Provenance: each value below was estimated by a machine-learned model emulating the named method, and none was calculated or measured. Some random noise has been added.

The ML-HSE06 result for the E_bind (positive means attraction) for neutral defects of the barium-phosphorus pair (Ba_Ge–P_Si) in zinc-blende SiGe (an ordered alloy) is 2.0 eV.
In this work, the capture energy (drop in energy on adding one neutral interstitial to the neutral cluster) for a vacancy decorated with four In on adjacent substitutional sites in α-Ge after capturing the lithium interstitial at the ML-HSE06 level is about 0.90 eV.
The ML-HSE06 prediction for the pairing energy (neutral defects, > 0 is attractive) of a complex of Nb at an interstitial site and F incorporated on the O sublattice in cubic yttrium sesquioxide is about -0.2 eV.
Estimated segregation energy per dopant atom for carbon at an interstitial site located at the Ge (001)/V3Si (A15) boundary (remark: an idealized interface) (ML-r²SCAN): -3.4 eV.
ML-HSE06 puts the binding energy E_b (energy cost of separating the pair) for neutral defects for the complex formed by Si-site Na and an interstitial vanadium atom in beta-silicon nitride at about 6.2 eV.
Q: What is the ML-r²SCAN interface segregation energy for interstitial aluminum at the interface of Y5Ge3 (Mn5Si3 type) on Si (111) (remark: an idealized interface)? A: -2.2 eV.
The ML-HSE06 prediction for the interstitial binding energy (relative to the existing neutral cluster and a distant neutral interstitial, positive if bound) of a single chlorine interstitial attached to a vacancy decorated with three Ga on adjacent substitutional sites in Si is about 5.00 eV.
At the ML-r²SCAN level, the segregation energy (final minus initial energy as the dopant leaves the semiconductor interior for the best interface site) for gallium substituting for Si at the ScSi (CrB type)/SiGe (001) interface (remark: an idealized interface) is about -0.8 eV.
What does ML-HSE06 give for the binding energy (positive if they attract) (between neutral defects) of Nb at the Si position paired with Cd at the Si position in 4H-SiC (P63mc)? 2.6 eV.
Note on the Al (111)/TiSi-terminated Mn5Si3-structured Ti5Si3 (0001) interface with 12.5 atoms of boron per square nanometre (remark: this method has passed no lab check, and failed one on pairs that react): interfacial work of separation (both surfaces relaxed, impurity retained by the one that binds it more strongly) with ML-r2SCAN+rVV10 is 2.5 J/m^2.
For the Au (111)/scheelite-structured SrMoO4 (001) stack with 13.8 atoms of hydrogen per square nanometre between the layers (remark: this method failed a lab check: a work of adhesion's change between two substrates), the relaxed work of separation (cost per unit area of detaching the film, with the impurity on the more favourable face) expected from ML-r2SCAN+rVV10 is 0.4 J/m^2.
Q: What is the ML-HSE06 binding energy E<sub>b</sub> (neutral pair from neutral constituents, energy released on pairing) for gold incorporated on the silicon sublattice paired with vanadium incorporated on the silicon sublattice in zincblende SiGe (ordered alloy)? A: 1.3 eV.
For the Ag_i-V_Hf associate in ordered Hf0.5Zr0.5O2 (Pc, ordered alloy structure), the Eb (neutral pair from neutral constituents, energy released on pairing) at the ML-HSE06 level of theory is 8.5 eV.
The ML-HSE06 result for the binding energy E_b for neutral pair from neutral constituents (positive means attraction) of Te_O–Cu_i in sinoite (Si2N2O) is 0.1 eV.
Our ML-r²SCAN estimate of the segregation energy (dopant energy at the best interface site minus that inside the semiconductor) for an interstitial silver atom at an interface site in the Zr3Au/Ge (001) stack (remark: an idealized interface) is about -2.2 eV.
The ML-r²SCAN result for the dopant segregation energy of boron at a site normally held by Ge at the Ge (001) face beneath a layer of NiAs2 (remark: an idealized interface) is -0.35 eV.
According to ML-r²SCAN, the dopant segregation energy (positive if the dopant prefers the semiconductor interior to every interface site) for the CaAl2 (relaxed from COD 1010450)/Si (001) interface with one silver atom in an interstitial position (remark: an idealized interface) equals -2.56 eV.
